Estimated by a model fitted to DFT

Task: estimate the surrogate HSE06 result for a nearest-neighbor pair of a Be atom at an interstitial site and C replacing an O atom in alpha-Al2O3 (R-3c) (remark: shallow levels aren't counted).
Answer: 0/-2 level, VBM-referenced 7.62 eV

Q: What does ML-HSE06 give for the C_O-Ca_Hf pair in polar orthorhombic HfO2 (remark: shallow levels aren't counted)?
A: The -1/-2 ionization level above the VBM is 3.58 eV.

Task: estimate the ML-predicted HSE06 result for a complex of substitutional Si on the N site and Cd substituting for Si at nearest-neighbour separation in beta-Si3N4 (P63/m) (remark: shallow levels aren't counted).
Answer: transition level above valence band (+3/+2) 0.78 eV